Within an ML model of an optimally tuned hybrid with spin-orbit coupling, Zn4Sb2O9 (P-3c1, no. 165) is found to have a predicted bandgap of 3.93 eV.
Within ML-DFT-r2SCAN, the (112) surface of Cu6ZrO8 (I422) is found to have a γ_surf of 0.97 J m⁻².
Within ML-DFT-HSE06, the (001) face of bismuth titanium oxide Bi2TiO5 (Pnma, no. 62) (from the bulk band edges) is found to have an ionization potential of 5.57 eV.
Within ML-DFT-r2SCAN, a TiGe2/GaP(110) Schottky junction is found to have a specific interface energy γi of 0.89 J m⁻².